Within ML-DFT (r2SCAN), the (001) surface of CsK2NpO5 (Immm) (from the bulk band edges) is found to have an ionization energy of 3.2 eV. Within ML-r2SCAN+rVV10, Y2HfO2 (I4/mmm, no. 139) is found to have an elastic shear modulus of 63 GPa.